Calculated results with some random noise added

## rutile GeO2 (P4_2/mnm), migration of the Mn interstitial, q=+3, unpaired electrons: 4
approximate DFT (r2SCAN) results
migration barrier (along [0 0 1]): 0.66 eV

## rock-salt ZrN (Fm-3m), migration of the Ni_{Zr}–V_{Zr} pair
approximate DFT (r2SCAN) results
migration barrier (in all three dimensions): 2.4 eV

## monoclinic InGaZnO4 (P2/m), Mg-H pair (Mg_{Zn}–H_{i}), atomically ordered alloy
approximate hybrid DFT (HSE06) results
binding energy (positive if they attract) (Mg_Zn(0) + H_i(+1) → Mg_Zn–H_i(+1)): -0.46 eV

## 4H-SiC, As-P pair (As_{Si}–P_{Si})
approximate hybrid DFT (HSE06) results
binding energy (positive if they attract) (As_Si(+1) + P_Si(+1) + 2 e⁻ → As_Si–P_Si(0)): 0.19 eV

## θ-Al2O3 (C2/m), Ga-vacancy pair (Ga_{Al}–V_{O})
approximate hybrid DFT (HSE06) results
binding energy (positive if they attract) (Ga_Al(0) + v_O(-1) → Ga_Al–v_O(-1)): 1.53 eV

## HfO2 (Pca21), interstitial H next to interstitial O
approximate hybrid DFT (HSE06) results
transition level above valence band (+2/+1): 0.87 eV

## hexagonal La2O3 (P-3m1), Hf on La's site next to a vacancy of La
approximate hybrid DFT (HSE06) results
transition level above valence band (+1/0): 0.88 eV

## zinc-blende SiGe (F-43m), vacancy of Si next to interstitial H, an ordered alloy
approximate hybrid DFT (HSE06) results
binding energy (positive if they attract) (v_Si(0) + H_i(+1) → v_Si–H_i(+1)): 1.66 eV

## rhombohedral YOF (R-3m), migration of the Si_{Y}–V_{Y} pair, q=-2
approximate DFT (r2SCAN) results
migration barrier (within the (0 0 1) plane): 3.3 eV

## m-ZrO2, Ge-Hf pair (Ge_{Zr}–Hf_{Zr})
approximate hybrid DFT (HSE06) results
transition level above valence band (0/-2): 3.67 eV

## 2H-MoS2 (P63/mmc), vacancy of Mo next to a vacancy of S
approximate hybrid DFT (HSE06) results
remark: a lower state of v_Mo–v_S(-1) may be missing
transition level above valence band (-1/-2): 0.97 eV

## low quartz (SiO2), As-As pair (As_{Si}–As_{Si})
approximate hybrid DFT (HSE06) results
remark: the host may rearrange around As_Si–As_Si(0)
binding energy (positive if they attract) (Fermi level at mid-gap): 0.73 eV